We used a machine-learned model to estimate what the named method would give for every value below; these are not calculations or measurements. Some random noise has been added.

If you need the segregation energy per atom (most stable interface position minus a position inside the semiconductor) for a single N atom replacing Si in the interfacial region of Pd2As (relaxed from COD 9012381)/Si (001) (remark: an idealized interface), ML-estimated r2SCAN gives about -2.41 eV.
The ML-estimated r2SCAN number for the interfacial dopant segregation energy of a substitutional S atom placed at the PdCu3 (relaxed from COD 5910109)-on-Si (110) interface (remark: an idealized interface) is -1.9 eV.
Evaluating the relaxed work of separation for Cr (110) bonded to NbN (110) (rock salt type) with 8.3e14 N atoms per square centimetre in between (remark: not checked against measurements) with ML-estimated r2SCAN gives 2.99 J/m^2.
With the ML-estimated r2SCAN functional, the bulk-to-interface segregation energy for a substitutional Ga atom in the interfacial region of YRh2/Si (001) (remark: an idealized interface) works out to -0.97 eV.
Within ML-estimated HSE06, the binding energy (positive if they attract) (between neutral defects) for a complex of interstitial nickel and hydrogen incorporated on the oxygen sublattice in rutile TiO2 (P42/mnm, #136) comes to 1.8 eV.
The ML-estimated HSE06 value of the pair binding energy (neutral pair from neutral constituents, positive = bound) for Cd_Ga-Te_O in monoclinic indium gallium zinc oxide (P2/m, no. 10, ordered alloy phase) is 1.4 eV.
Next is Pt (111) deposited over O at a coverage of 2/3 ML on Ga-terminated Ti2GaC (0001) (211 MAX type) (remark: this method has passed no lab check, and failed one on pairs that react), where ML-estimated r²SCAN+rVV10 puts the work of separation (relaxed, with the impurity staying on whichever surface gives the lower energy) at 2.70 J/m^2.
ML-estimated HSE06 E_bind for neutral defects (positive if bound) for the C-Sn pair (CSi–SnSi) in silicon-I: 0.4 eV.
Within ML-estimated HSE06, the E_bind (> 0 is attractive) for neutral defects for a nearest-neighbor Mo_Ge–Feᵢ pair in α-quartz germanium oxide comes to 3.6 eV.
If you need the work of separation (relaxed, with the impurity staying on whichever surface gives the lower energy) for the Ni (001)-on-HfO2 (001) (baddeleyite structure) interface carrying a sheet density of 1.1e15 P atoms per cm² (remark: this method failed a lab check: a work of adhesion's change between two substrates), ML-estimated r²SCAN+rVV10 gives 1.0 J/m^2.
As for a pair made of beryllium at the silicon position and bromine at the silicon position in zinc-blende Si₀.₅Ge₀.₅ (#216, chemically ordered alloy), the pair binding energy for neutral defects (isolated defects minus complex) with ML-estimated HSE06 comes out at 1.5 eV.
Based on ML-estimated HSE06, the incremental binding energy (separate cluster and interstitial minus the combined complex, all neutral) for Ta at an interstitial site added to a cluster of four In substituted next to a vacancy in α-germanium is estimated at 1.9 eV.
For a cobalt–oxygen defect pair (Co<sub>Ge</sub>–O<sub>i</sub>) in zinc-blende GeSi (ordered arrangement of the alloy atoms), we find the ML-estimated HSE06 binding energy (positive if they attract) (between neutral defects) to be 0.51 eV.
In ML-estimated r2SCAN, the work of separation after relaxation associated with an overlayer of Ag (111) on Ti-terminated Ti2AlC (0001) (211 MAX type) with O at an areal density of 4.7 nm^-2 at the buried interface (remark: not checked against measurements) is 1.57 J/m^2.
The ML-estimated r2SCAN dopant segregation energy (positive if the dopant prefers the semiconductor interior to every interface site) for Sb on a host lattice site at the interface of Si (001) with an overlayer of Si0.7Ge0.3O2 (remark: an idealized interface; a learned potential made the glass) is about -1.3 eV.
